Machine-learning estimates, not calculations

{"formula": "Pm-3m TiRu(110) on Pmmn Cu3Al(001)", "xc": "ML-predicted r²SCAN+rVV10", "ideal work of separation [J/m^2]": 3.76}
{"formula": "HfS₃(001)/trigonal SiO₂(011̄1)", "xc": "ML-predicted r²SCAN+rVV10", "ideal work of separation [J/m^2]": 0.18}
{"formula": "BiOBr(001)/cubic ZnS(100)", "xc": "ML-predicted r²SCAN+rVV10", "ideal work of separation [J/m^2]": 0.34}
{"formula": "MoSi₂(001)/BiF₃(010)", "xc": "ML-predicted r²SCAN+rVV10", "remark": "this method failed a lab check: work of separation", "ideal work of separation [J/m^2]": 1.24}
{"formula": "Co₂Si(101)/SrO₂(001)", "xc": "ML-predicted r²SCAN+rVV10", "remark": "this method failed a lab check: work of separation", "ideal work of separation [J/m^2]": 3.02}
{"formula": "Pm-3m YPt3(100) on Fd-3m LaRu2(100)", "xc": "ML-predicted r²SCAN+rVV10", "ideal work of separation [J/m^2]": 3.98}
{"formula": "P63/mmc MoSe2(0001) on Pna21 BiInO3(100)", "xc": "ML-predicted r²SCAN+rVV10", "ideal work of separation [J/m^2]": 0.39}
{"formula": "HgPo(110)/Sb₂Te(0001)", "xc": "ML-predicted r²SCAN+rVV10", "ideal work of separation [J/m^2]": 0.5}